Machine-learning estimates (not simulated directly)

| Compound | Method | Remark | Result |
|---|---|---|---|
| junction between GaN and Al0.6875In0.3125N, strained to Al0.1875Ga0.8125N (0001) | ML-HSE06 + spin-orbit coupling | this method failed a lab check | conduction band offset ΔE_c (positive if lower in GaN) -0.24 eV |
| junction between GaSb0.875As0.125 and In0.375Ga0.625As0.5Sb0.5, strained to InAs (001) | ML-HSE06 + spin-orbit coupling | this method failed a lab check | conduction band offset ΔE_c (positive if lower in GaAs0.125Sb0.875) -0.36 eV |
| junction between Ge and Ga0.6875Al0.3125As, strained to AlP0.8125Sb0.1875 (001) | ML-HSE06 + spin-orbit coupling | this method failed a lab check | conduction band offset ΔE_c (positive if lower in Ge) 0.15 eV |
| junction between Al0.75In0.25N and Ga0.8125In0.1875N, strained to ZnO (10−10) | ML-HSE06 + spin-orbit coupling | this method failed a lab check | conduction band offset ΔE_c (positive if lower in In0.25Al0.75N) -0.54 eV |